Approximate values from a learned model for known or invented materials (not simulated directly).

β-Al1.25In0.5Ga0.25O3/β-AlScO3 heterojunction grown on β-Al0.25Ga1.75O3(001)
functional: an ML model of a dielectric-dependent hybrid+SOC
remark: this method failed a lab check
conduction-band edge of the second layer above that of the first layer: 1.27 eV

LaAl0.25Sc0.75O3/SrSnO3 heterojunction grown on Sr0.5Ca0.5TiO3(001)
functional: an ML model of a dielectric-dependent hybrid+SOC
remark: this method failed a lab check
conduction-band edge of the second layer above that of the first layer: -2.37 eV

β-Al0.5Ga1.5O3/β-Al1.25In0.5Ga0.25O3 heterojunction grown on β-Ga2O3(010)
functional: an ML model of a dielectric-dependent hybrid+SOC
remark: this method failed a lab check
conduction-band edge of the second layer above that of the first layer: -0.08 eV

SrGeO3/La0.5Y0.5LuO3 on BiScO3(001)
functional: an ML model of a dielectric-dependent hybrid+SOC
remark: this method failed a lab check
conduction-band edge of the second layer above that of the first layer: 3.95 eV

Ba0.5Sr0.5HfO3/LaScO3 on Ba0.5Pb0.5Hf0.75Ge0.25O3(001)
functional: an ML model of a dielectric-dependent hybrid+SOC
remark: this method failed a lab check
conduction-band edge of the second layer above that of the first layer: 0.58 eV

β-Ga2O3/β-Al0.25In0.5Ga1.25O3 on β-Ga2O3(−201)
functional: an ML model of a dielectric-dependent hybrid+SOC
remark: this method failed a lab check
conduction-band edge of the second layer above that of the first layer: -0.04 eV

β-Al1.5Ga0.5O3/β-Al1.25Ga0.75O3 on β-Al0.5Ga1.5O3(010)
functional: an ML model of a dielectric-dependent hybrid+SOC
remark: this method failed a lab check
conduction-band edge of the second layer above that of the first layer: -0.19 eV

β-In0.25Ga1.75O3/β-Al0.5In0.5GaO3 heterojunction grown on β-Al0.75Ga1.25O3(001)
functional: an ML model of a dielectric-dependent hybrid+SOC
remark: this method failed a lab check
conduction-band edge of the second layer above that of the first layer: 0.10 eV

β-In0.25Ga1.75O3/β-Al0.25In0.5Ga1.25O3 heterojunction grown on β-Al0.5Ga1.5O3(010)
functional: an ML model of a dielectric-dependent hybrid+SOC
remark: this method failed a lab check
conduction-band edge of the second layer above that of the first layer: -0.09 eV

β-Ga2O3/β-Al1.25In0.5Ga0.25O3 heterojunction grown on β-In0.25Ga1.75O3(010)
functional: an ML model of a dielectric-dependent hybrid+SOC
remark: this method failed a lab check
conduction-band edge of the second layer above that of the first layer: 0.47 eV

Ba0.5Pb0.5Hf0.25Ti0.75O3/KTa0.25Nb0.75O3 heterojunction grown on BiSc0.75In0.25O3(001)
functional: an ML model of a dielectric-dependent hybrid+SOC
remark: this method failed a lab check
conduction-band edge of the second layer above that of the first layer: -0.34 eV

β-Ga2O3/β-Al1.25Ga0.75O3 heterojunction grown on β-Al0.75In0.5Ga0.75O3(001)
functional: an ML model of a dielectric-dependent hybrid+SOC
remark: this method failed a lab check
conduction-band edge of the second layer above that of the first layer: 1.05 eV

AgTaO3/Sr0.5Pb0.5TiO3 heterojunction grown on KNbO3(001)
functional: an ML model of a dielectric-dependent hybrid+SOC
remark: this method failed a lab check
conduction-band edge of the second layer above that of the first layer: -0.19 eV

β-Al0.75Ga1.25O3/β-Al1.5Ga0.5O3 heterojunction grown on β-Al0.25Ga1.75O3(001)
functional: an ML model of a dielectric-dependent hybrid+SOC
remark: this method failed a lab check
conduction-band edge of the second layer above that of the first layer: 0.65 eV

CaHf0.5Ti0.5O3/AgNb0.75Sb0.25O3 heterojunction grown on CaTiO3(001)
functional: an ML model of a dielectric-dependent hybrid+SOC
remark: this method failed a lab check
conduction-band edge of the second layer above that of the first layer: -1.63 eV

β-Al1.25In0.5Ga0.25O3/β-Ga2O3 heterojunction grown on β-Al0.75In0.5Ga0.75O3(001)
functional: an ML model of a dielectric-dependent hybrid+SOC
remark: this method failed a lab check
conduction-band edge of the second layer above that of the first layer: -0.50 eV

SrSnO3/KTaO3 heterojunction grown on KNbO3(001)
functional: an ML model of a dielectric-dependent hybrid+SOC
remark: this method failed a lab check
conduction-band edge of the second layer above that of the first layer: -0.30 eV

Ca0.5Pb0.5GeO3/LaGaO3 on PbZr0.25Ti0.75O3(001)
functional: an ML model of a dielectric-dependent hybrid+SOC
remark: this method failed a lab check
conduction-band edge of the second layer above that of the first layer: 3.07 eV

β-Al0.75In0.25GaO3/β-Al1.25In0.5Ga0.25O3 heterojunction grown on β-Al0.25Ga1.75O3(−201)
functional: an ML model of a dielectric-dependent hybrid+SOC
remark: this method failed a lab check
conduction-band edge of the second layer above that of the first layer: 0.09 eV

K0.5Na0.5TaO3/SrZrO3 heterojunction grown on SrZrO3(001)
functional: an ML model of a dielectric-dependent hybrid+SOC
remark: this method failed a lab check
conduction-band edge of the second layer above that of the first layer: 1.78 eV

β-AlIn0.25Ga0.75O3/β-Al1.5In0.25Ga0.25O3 heterojunction grown on β-Ga2O3(−201)
functional: an ML model of a dielectric-dependent hybrid+SOC
remark: this method failed a lab check
conduction-band edge of the second layer above that of the first layer: 0.38 eV

BaTiO3/NaSbO3 heterojunction grown on KSbO3(001)
functional: an ML model of a dielectric-dependent hybrid+SOC
remark: this method failed a lab check
conduction-band edge of the second layer above that of the first layer: -1.00 eV

Ca0.5Pb0.5TiO3/KTa0.5Nb0.5O3 heterojunction grown on CaHfO3(001)
functional: an ML model of a dielectric-dependent hybrid+SOC
remark: this method failed a lab check
conduction-band edge of the second layer above that of the first layer: -0.27 eV

NaTa0.25Sb0.75O3/AgTaO3 on SrSnO3(001)
functional: an ML model of a dielectric-dependent hybrid+SOC
remark: this method failed a lab check
conduction-band edge of the second layer above that of the first layer: 0.67 eV

β-Al0.75Ga1.25O3/β-Al1.5In0.25Ga0.25O3 on β-Al0.5In0.5GaO3(010)
functional: an ML model of a dielectric-dependent hybrid+SOC
remark: this method failed a lab check
conduction-band edge of the second layer above that of the first layer: 0.23 eV

β-In0.5Ga1.5O3/β-AlGaO3 heterojunction grown on β-Ga2O3(010)
functional: an ML model of a dielectric-dependent hybrid+SOC
remark: this method failed a lab check
conduction-band edge of the second layer above that of the first layer: 1.59 eV

β-Al0.5Ga1.5O3/β-Al0.25In0.25Ga1.5O3 heterojunction grown on β-Al1.25Ga0.75O3(010)
functional: an ML model of a dielectric-dependent hybrid+SOC
remark: this method failed a lab check
conduction-band edge of the second layer above that of the first layer: -0.58 eV

SrZrO3/Ba0.5Sr0.5Zr0.25Hf0.75O3 heterojunction grown on KTa0.75Nb0.25O3(001)
functional: an ML model of a dielectric-dependent hybrid+SOC
remark: this method failed a lab check
conduction-band edge of the second layer above that of the first layer: -0.02 eV

PbHf0.25Sn0.75O3/BaSn0.5Ge0.5O3 heterojunction grown on LaSc0.25In0.75O3(001)
functional: an ML model of a dielectric-dependent hybrid+SOC
remark: this method failed a lab check
conduction-band edge of the second layer above that of the first layer: -2.48 eV

Ba0.5Pb0.5ZrO3/KTaO3 heterojunction grown on PbZrO3(001)
functional: an ML model of a dielectric-dependent hybrid+SOC
remark: this method failed a lab check
conduction-band edge of the second layer above that of the first layer: -1.28 eV

SrSnO3/LaSc0.75Lu0.25O3 heterojunction grown on La0.5Bi0.5LuO3(001)
functional: an ML model of a dielectric-dependent hybrid+SOC
remark: this method failed a lab check
conduction-band edge of the second layer above that of the first layer: 2.87 eV

β-In0.25Ga1.75O3/β-Al0.5In0.5GaO3 heterojunction grown on β-Al0.25Ga1.75O3(010)
functional: an ML model of a dielectric-dependent hybrid+SOC
remark: this method failed a lab check
conduction-band edge of the second layer above that of the first layer: 0.11 eV